{"compound": "Rh alloyed with Zr (T = 850 K)", "method": "ML-r2SCAN", "free energy of grain boundary segregation [eV]": -0.5}
{"compound": "Cu5Sn9Ge24BiTe39", "space_group": "I-4m2", "method": "ML-r2SCAN+rVV10", "B0 [GPa]": 41}
{"compound": "monoclinic Na2CdGeSe2S2", "space_group": "#5", "method": "ML-r2SCAN", "optical dielectric constant calculated with r2SCAN": 4.8}
{"compound": "triclinic Tl3MnF6", "space_group": "#2", "method": "ML-r2SCAN+U+rVV10", "formation energy [eV per atom]": -2.3}
{"compound": "Gd3NiO6", "space_group": "P-1", "system": "(2-11) surface", "method": "ML-r2SCAN", "γ_surf [J/m^2]": 1.0}
{"compound": "AsScO4", "space_group": "Cmmm", "system": "interstitial O", "method": "ML-r2SCAN with HSE06 band edges", "remark": "further charges may be stable", "(+1/0) level relative to the valence band maximum [eV]": 0.8}
{"compound": "triclinic Sr3Ag6Sn2GeSe6S6", "space_group": "#2", "method": "ML-HSE06", "clamped-ion dielectric permittivity ε(∞)": 6.4}
{"compound": "orthorhombic Hf4NiGe4", "space_group": "#62", "method": "ML-r2SCAN", "ħω_p [eV]": 2.1}
{"compound": "Li4Ti11O24", "space_group": "P1", "system": "(20-1) surface", "method": "ML-r2SCAN", "IP [eV]": 7.0}
{"compound": "tetragonal NaAuO2 (sodium aurate)", "space_group": "#121", "system": "(102) surface", "method": "ML-r2SCAN", "γ_surf [J/m^2]": 0.8}
{"compound": "Mn14In7Ni8Pb2", "space_group": "Pnma", "method": "ML-PBEsol", "electron-phonon resistivity at 300 K [uOhm cm]": 86}
{"compound": "orthorhombic Y3Pt4Ga4", "space_group": "#71", "system": "(011) surface", "method": "ML-RPBE", "ΔE_OH* (RPBE) [eV]": -1.3}
{"compound": "rhombohedral Ho5Nb5Al4Co3", "space_group": "#146", "system": "vacancy-mediated niobium self-diffusion, path: the easiest", "method": "ML-r2SCAN on a learned potential's paths", "migration barrier [eV]": 1.4}
{"compound": "tantalum carbide/indium arsenide (001) stack", "method": "ML-r2SCAN", "interfacial energy [J/m^2]": 1.3}
{"compound": "hexagonal La6Ge2Se3S", "space_group": "#187", "method": "ML-r2SCAN+rVV10", "ħω_p [eV]": 2.8}
{"compound": "cadmium sulfide/Ga0.375Al0.625As interface, coherently strained to (001)-oriented InP", "method": "ML-HSE06+SOC", "remark": "this method failed a lab check", "VBM of CdS relative to Al0.625Ga0.375As [eV]": -1.3}
{"compound": "trigonal Sn3SiO8", "space_group": "#154", "system": "(10-11) surface", "method": "ML-r2SCAN", "IP [eV]": 7.7}
{"compound": "SrBe4O5", "space_group": "C2", "system": "O vacancy", "method": "ML-r2SCAN with HSE06 band edges", "remark": "further charges may be stable", "(+1/0) level relative to the valence band maximum [eV]": 3.8}
{"compound": "bilayer of Ca(OH)2", "method": "ML-r2SCAN+rVV10", "remark": "this method failed a lab check", "interfacial work of separation [J/m^2]": 0.46}
{"compound": "orthorhombic Mg3Te2Se", "space_group": "#36", "system": "temperature: 300", "method": "ML-r2SCAN+rVV10", "Tr(κL)/3 of the isotopically pure material at room temperature (BTE, r2SCAN functional) [W/m-K]": 8}
{"compound": "SAl2Au", "space_group": "Pmma", "system": "(100) surface", "method": "ML-BEEF-vdW, on RPBE's structures", "adsorption energy ΔE_H calculated with the BEEF-vdW functional [eV]": -0.2}
{"compound": "nickel disilicide/H-terminated diamond(111) stack", "method": "ML-r2SCAN", "interfacial energy [J/m^2]": 0.2}
{"compound": "monoclinic Sr2LaAg4Au15", "space_group": "#10", "system": "(113) surface", "method": "ML-r2SCAN", "work function [eV]": 4.1}
{"compound": "tetragonal Sr4YbTi5BiO14", "space_group": "#139", "method": "ML-HSE06", "estimated energy gap [eV]": 0.0}